Estimated by a model fitted to DFT

According to ML-estimated r2SCAN, W migration by the interstitial mechanism in Y3Al5O12 (space group Ia-3d) (garnet, charge 0) has a migration barrier of 1.32 eV. At the ML-HSE06 level, the Au-Sc pair (AuC–ScC) in 4H-CSi (remark: shallow levels aren't counted) shows a (3-/2-) CTL above the VBM of 3.07 eV. According to ML-predicted HSE06, the Ga-Zn pair (GaCe–ZnCe) in ceria (CeO2) has a complex binding energy (energy cost of separating the pair) for (Ga(Ce)-Zn(Ce))[3-] formed from Ga(Ce)[1-] + Zn(Ce)[2-] of 0.21 eV. According to ML-estimated HSE06, Li on Mo's site next to Y on Mo's site in 2H-MoS2 (space group P63/mmc) (remark: shallow levels aren't counted) has a (1-/0) CTL below the CBM of 1.36 eV. According to ML-estimated HSE06, the Nb-S pair (NbGa–SSb) in zinc blende GaSb (space group No. 216) (remark: shallow levels aren't counted) has a (1-/1+) CTL above the VBM of 0.71 eV. According to estimated HSE06, the B-Mg pair (BHf–MgZr) in ordered Hf0.5Zr0.5O2 (space group No. 7) (ordered arrangement of the alloy atoms) has a complex binding energy (energy cost of separating the pair) for (B(Hf)-Mg(Zr))[3-] formed from B(Hf)[1-] + Mg(Zr)[2-] of 0.06 eV. At the ML-estimated HSE06 level, the Lu-Na pair (LuHf–NaHf) in monoclinic HfO2 (remark: shallow levels aren't counted) shows a (1-/0) CTL above the VBM of 0.87 eV. According to estimated HSE06, the P-Y pair (PO–YAl) in sapphire (Al2O3) has a complex binding energy (energy cost of separating the pair) for (P(O)-Y(Al))[3+] formed from P(O)[3+] + Y(Al)[0] of 1.03 eV. According to ML-estimated HSE06, the I-Ti pair (IAs–TiIn) in CuAu-I ordered In0.5Ga0.5As (space group No. 115) (ordered arrangement of the alloy atoms) has a complex binding energy (energy cost of separating the pair) for Fermi level at the conduction band minimum of -0.24 eV. At the ML-r2SCAN level, migration of the vanadium interstitial in zinc blende CdTe (space group No. 216) (q=+1) shows a migration barrier of 0.78 eV. At the ML-estimated r2SCAN level, migration of the Mn interstitial in zinc blende AsB (space group No. 216) (q=+1) shows a migration barrier of 1.85 eV. At the ML-predicted HSE06 level, the Li-N pair (Li(i)–N(i)) in sinoite (N2OSi2) shows a complex binding energy (energy cost of separating the pair) for (Li(i)-N(i))[0] formed from Li(i)[1+] + N(i)[1-] of 1.9 eV. At the surrogate HSE06 level, Mo migration by the interstitial mechanism in ZrO2 (space group P42/nmc) (tetragonal, charge +6) shows a migration barrier of 2.67 eV. According to ML-predicted HSE06, the Li-Na pair (LiGa–NaGa) in beta-Ga2O3 has a complex binding energy (energy cost of separating the pair) for (Li(Ga)-Na(Ga))[1-] formed from Li(Ga)[0] + Na(Ga)[1-] of 1.7 eV. At the surrogate HSE06 level, the N-Co pair (N(P)–Co(i)) in zinc blende InP (space group No. 216) shows a complex binding energy (energy cost of separating the pair) for Fermi level at the conduction band minimum of 0.16 eV. According to estimated r2SCAN, migration of the Ga interstitial in bulk 2H-S2W (space group No. 194) (q=+1) has a migration barrier of 1.28 eV.